Surrogate-model predictions

surrogate r²SCAN+rVV10 predicts that cubic ScAl3(100)/cubic NaF(100) (remark: this method failed a lab check: work of separation) has a work of separation of 0.41 J/m². surrogate r²SCAN+rVV10 predicts that Pn-3m SiC2N4(100) on P213 RuSi(100) has a work of separation of 1.51 J/m². surrogate r²SCAN+rVV10 predicts that trigonal Ti2O(01-11)/cubic Mo(110) has a work of separation of 3.86 J/m². surrogate r²SCAN+rVV10 predicts that trigonal ZrTe2(0001)/tetragonal TaNi2(110) has a work of separation of 1.57 J/m².